Surrogate-model predictions

[estimated r2SCAN] Si2N2O, Ti on interstitial sites, q = +4, orthorhombic: hopping barrier for long-range diffusion = 1.18 eV
[ML-r2SCAN] GaN [P63mc], molybdenum migration by the interstitial mechanism, wurtzite, charge +4: migration barrier = 1.7 eV
[ML-predicted r2SCAN] MgO [Fm-3m], bromine hopping via vacancies, rock-salt, on O's site, paired with a vacancy of O, charge -1: migration barrier = 5.09 eV
[surrogate DFT-r2SCAN] indium gallium zinc oxide (InGaZnO₄) [P2/m, monoclinic], interstitial vanadium diffusion, ordered crystalline, net charge +4: migration barrier = 1.4 eV